# Approximate values from a learned model for possibly hypothetical materials (not simulated directly)

ML-HSE06 run on ZnIn2TeSe3 (space group No. 1), Mn_{In} (remark: further charges may be stable) finished: transition level above valence band (0/-1) = 0.3 eV
ML-r2SCAN run on Ti3ZrO4 (space group Pm-3m) finished: mean linear thermal expansion at 300 K = 8 ppm/K
ML-r2SCAN run on MoPt (space group No. 221), (111) facet finished: surface energy = 2.5 J/m2
ML-r2SCAN+rVV10 run on BL Sb2TeSe2 (remark: this method failed a lab check) finished: work of separation = 0.31 J/m²
ML-r2SCAN run on SnGe (space group No. 12), (201) facet finished: work function = 4.5 eV
ML-r2SCAN run on melt-quenched amorphous SiO2-MgO-TiO2 (27 mol% MgO and 5 mol% TiO2, balance SiO2) (remark: a learned potential made the glass) finished: formation energy = -2.9 eV/atom
an ML model of a dielectric-dependent hybrid with spin–orbit coupling run on Ba0.5Sr0.5ZrO3–KTaO3 heterointerface on BaTiO3(001) (remark: this method failed a lab check) finished: electron barrier from the first layer into the second = -1.6 eV
ML-HSE06 run on B8H6Br2Cl2CsO4 (space group No. 14) finished: estimated band gap = 5.1 eV